Estimates from a network trained on simulations (not simulated directly)

compound & space group & system & method & remark & result \\
\hline
Na3V4Cr2O10 & Cmm2 & - & ML-r2SCAN+U & - & mean electron effective mass 7.9 electron masses \\
tetragonal CaCuSF & P4/nmm & - & ML-r2SCAN & without LO-TO splitting & highest zone-center phonon frequency 367 cm⁻¹ \\
monoclinic Tl$_{3}$USn$_{2}$S$_{6}$ & C2/m & uranium on the thallium site & ML-HSE06 & further charges may be stable & transition level above valence band (+1/0) 1.24 eV \\
film of a-Sr$_{0.7}$Si$_{0.3}$O$_{1.3}$ on InGaSb$_{2}$ & - & - & ML-r2SCAN with hybrid band edges & a learned potential made the glass; this method failed a lab check & electron barrier 2.87 eV \\
triclinic Bi$_{3}$Sb$_{5}$O$_{12}$ & P1 & - & ML-r2SCAN & - & electronic permittivity by r2SCAN 5.12 \\
rhombohedral LaScTe$_{3}$ & R3m & vacant scandium site, in the growth that favours it most & ML-r2SCAN+rVV10 with HSE06 band edges & further charges may be stable & formation energy with Fermi level in mid gap 0.89 eV \\
monoclinic NbTaS$_{5}$ & Cc & - & ML-HSE06 & - & estimated band gap 0.82 eV \\
tetragonal Li$_{6}$Mg$_{3}$Zn$_{2}$Te$_{8}$ & I-4 & - & ML-HSE06 with spin-orbit coupling where it matters, averaged at 300 K, over all directions & - & mean hole mass in HSE06 0.83 mₑ \\